A fitted model's guesses for possibly hypothetical materials

Formula & Symmetry & Theory & Remark & Predicted band gap [eV] \\
\hline
AgHo₂TeS₃ & Cmce & ML-HSE06 hybrid DFT & 4f levels left out & 0.0 \\